According to ML-r2SCAN, CaAg3Pd in Pnma has a R at λ = 550 nm of 62 %. According to ML-r2SCAN, Bi3Ga11 in Immm has a R at λ = 550 nm of 79 %.